Estimated by a model fitted to DFT

estimated r2SCAN+rVV10 gives Pm-3m NdZn(110) on P63/mmc WSe2(0001) (remark: this method failed a lab check: work of separation) a work of separation of 0.9 J/m².
estimated r2SCAN+rVV10 gives ScAlN2 (010) [Pmc2_1] [wurtzite (10-10)] covered by Rh2O3 (100) [Pbcn] a work of separation of 2.8 J/m².
estimated r2SCAN+rVV10 predicts that ZnGeP2 (110) [I-42d] covered by LiZn (110) [Fd-3m] (remark: this method failed a lab check: work of separation) has a work of separation of 1.6 J/m².
estimated r2SCAN+rVV10 predicts that AuZn (100) [Pm-3m] covered by TiW (100) [Fd-3m] [bcc (100)] has a work of separation of 4.1 J/m².
estimated r2SCAN+rVV10 gives PdGe (011) [Pnma] covered by FeRh (100) [Pm-3m] a work of separation of 2.9 J/m².
estimated r2SCAN+rVV10 predicts that Ni (100) [Fm-3m] covered by Cu2SnTe3 (010) [Imm2] has a work of separation of 2.1 J/m².
estimated r2SCAN+rVV10 gives HfO2 (100) [Pca2_1] covered by YbPd (110) [Pm-3m] (remark: this method failed a lab check: work of separation) a work of separation of 1.6 J/m².
estimated r2SCAN+rVV10 predicts that P63/mmc Nb2AlC(0001) on Pm-3m VIr3(110) has a work of separation of 6.3 J/m².
estimated r2SCAN+rVV10 gives Zr2Si (101) [I4/mcm] covered by YCu5 (10-10) [P6/mmm] a work of separation of 3.1 J/m².
estimated r2SCAN+rVV10 predicts that Re (10-10) [P6_3/mmc] covered by NbC (100) [Fm-3m] has a work of separation of 3.7 J/m².
estimated r2SCAN+rVV10 predicts that P-3m1 ZrTe2(0001) on Im-3m Cr(111) has a work of separation of 2 J/m².
estimated r2SCAN+rVV10 predicts that Ge2ON2 (110) [Cmc2_1] covered by Cd (10-10) [P6_3/mmc] (remark: this method failed a lab check: work of separation) has a work of separation of 1.4 J/m².
estimated r2SCAN+rVV10 gives P-31c Ti3O(10-10) on P6/mmm SrPd5(11-21) a work of separation of 3.9 J/m².
estimated r2SCAN+rVV10 predicts that Pnma TiSi(210) on Pna21 BeSiN2(010) (remark: this method failed a lab check: work of separation) has a work of separation of 2 J/m².
estimated r2SCAN+rVV10 gives P63/mmc AuSn(10-10) on Pnma Sn2S3(001) (remark: this method failed a lab check: work of separation) a work of separation of 0.4 J/m².
estimated r2SCAN+rVV10 predicts that P63/mmc Ti(0001) on Fm-3m Rb2S(111) (remark: this method failed a lab check: work of separation) has a work of separation of 0.7 J/m².
estimated r2SCAN+rVV10 gives Rh2P (110) [Fm-3m] covered by ZrGe2 (021) [Cmcm] a work of separation of 2.7 J/m².
estimated r2SCAN+rVV10 gives NiSi2 (110) [Fm-3m] covered by Ni (100) [Fm-3m] a work of separation of 4.3 J/m².
estimated r2SCAN+rVV10 predicts that RhSi (100) [P2_13] covered by Ni3Sn4 (001) [C2/m] has a work of separation of 2.2 J/m².
estimated r2SCAN+rVV10 gives CuAu(101) on NaTaO3(001) (orthorhombic perovskite structure) (remark: this method failed a lab check: a work of adhesion's change between two substrates) a work of separation of 0.7 J/m².
estimated r2SCAN+rVV10 predicts that KPrO2 (0001) [R-3m] covered by MgPSe3 (0001) [R-3] has a work of separation of 0.3 J/m².
estimated r2SCAN+rVV10 predicts that ZrO2 (100) [P4_2/nmc] covered by NbSe2 (0001) [P6_3/mmc] (remark: this method failed a lab check: work of separation) has a work of separation of 0.5 J/m².
estimated r2SCAN+rVV10 gives Rh (100) [Fm-3m] covered by PtAl (110) [P2_13] a work of separation of 4.2 J/m².
estimated r2SCAN+rVV10 gives Zr2Se (010) [Pnnm] covered by Ru (0001) [P6_3/mmc] a work of separation of 4 J/m².